Values estimated by a neural network (not first-principles results):

Task: estimate the ML-r2SCAN result for LiMg3P8Si3V in P-4.
Answer: mean lattice thermal conductivity with one isotope of each element at 300 K by the Boltzmann equation in r2SCAN 12.7 W/(m K)

Task: estimate the ML-r2SCAN result for S5SiSr2Zn in P21/c.
Answer: mean lattice thermal conductivity with one isotope of each element at 300 K by the Boltzmann equation in r2SCAN 1.09 W/(m K)

Task: estimate the ML-r2SCAN result for MgMo5O8 in P21/c.
Answer: mean lattice thermal conductivity with one isotope of each element at 300 K by the Boltzmann equation in r2SCAN 15.4 W/(m K)

Q: What does ML-r2SCAN+rVV10 give for As6CuNaSi6 in P2/m?
A: The mean lattice thermal conductivity with one isotope of each element at 300 K by the Boltzmann equation in r2SCAN is 2.28 W/(m K).

Q: What does ML-r2SCAN give for Ag2As2Be2Bi8Cu2O19 in C2/c (300 K)?
A: The isotopically pure lattice thermal conductivity is 0.87 W/(m K).

Q: What does ML-r2SCAN give for BaGe3O15Sr2Zr3 in P21/c?
A: The mean lattice thermal conductivity with one isotope of each element at 300 K by the Boltzmann equation in r2SCAN is 1.74 W/(m K).

Q: What does ML-r2SCAN give for P2Zn in Pna21 (300 K)?
A: The isotopically pure lattice thermal conductivity is 20.6 W/(m K).

Q: What does ML-r2SCAN give for BeCdSi2P4 in I-4 (at 300 K)?
A: The isotopically pure lattice thermal conductivity is 21.0 W/(m K).

Task: estimate the ML-r2SCAN result for CuKSe3TeY2 in Cmcm.
Answer: mean lattice thermal conductivity with one isotope of each element at 300 K by the Boltzmann equation in r2SCAN 2.03 W/(m K)

Q: What does ML-r2SCAN+rVV10 give for PbS8Sr7 in Fm-3m (temperature: 300)?
A: The mean lattice thermal conductivity with one isotope of each element at 300 K by the Boltzmann equation in r2SCAN is 3.9 W/(m K).

Task: estimate the ML-r2SCAN result for Dy2O6S in C2/c (300 K).
Answer: isotopically pure lattice thermal conductivity 4.0 W/(m K)

Task: estimate the ML-r2SCAN+rVV10 result for MgP2Sr2 in Cmc21.
Answer: mean lattice thermal conductivity with one isotope of each element at 300 K by the Boltzmann equation in r2SCAN 3.4 W/(m K)

Task: estimate the ML-r2SCAN+rVV10 result for CH6BeCl3P in Pc (temperature: 300).
Answer: mean lattice thermal conductivity with one isotope of each element at 300 K by the Boltzmann equation in r2SCAN 0.84 W/(m K)

Q: What does ML-r2SCAN give for GeN4SrZn3 in Cm (300 K)?
A: The isotopically pure lattice thermal conductivity is 5.9 W/(m K).

Q: What does ML-r2SCAN+rVV10 give for CdGeLi2STe3 in P312?
A: The mean lattice thermal conductivity with one isotope of each element at 300 K by the Boltzmann equation in r2SCAN is 2.30 W/(m K).

Task: estimate the ML-r2SCAN result for Mn3O8Sr in C2/m.
Answer: mean lattice thermal conductivity with one isotope of each element at 300 K by the Boltzmann equation in r2SCAN 5.2 W/(m K)

Q: What does ML-r2SCAN give for Bi2C2Cl3LiN4 in P42/nmc (300 K)?
A: The isotopically pure lattice thermal conductivity is 1.30 W/(m K).

Q: What does ML-r2SCAN+rVV10 give for Bi2Sc2Te10Tl6Zn in P21/c (temperature: 300)?
A: The mean lattice thermal conductivity with one isotope of each element at 300 K by the Boltzmann equation in r2SCAN is 0.35 W/(m K).

Q: What does ML-r2SCAN give for CsCuS3 in C2/c (temperature: 300)?
A: The mean lattice thermal conductivity with one isotope of each element at 300 K by the Boltzmann equation in r2SCAN is 0.68 W/(m K).

Task: estimate the ML-r2SCAN result for NiO4Zn3 in P-31m (300 K).
Answer: isotopically pure lattice thermal conductivity 10.9 W/(m K)

Q: What does ML-r2SCAN+rVV10 give for AlSe6Y3 in Cmc21?
A: The mean lattice thermal conductivity with one isotope of each element at 300 K by the Boltzmann equation in r2SCAN is 2.39 W/(m K).

Task: estimate the ML-r2SCAN result for GaN5Si3 in C2/m (300 K).
Answer: isotopically pure lattice thermal conductivity 36 W/(m K)

Q: What does ML-r2SCAN give for FNd3O4 in R-3m (temperature: 300)?
A: The mean lattice thermal conductivity with one isotope of each element at 300 K by the Boltzmann equation in r2SCAN is 3.3 W/(m K).

Task: estimate the ML-r2SCAN+rVV10 result for NaSe in R3m.
Answer: mean lattice thermal conductivity with one isotope of each element at 300 K by the Boltzmann equation in r2SCAN 1.10 W/(m K)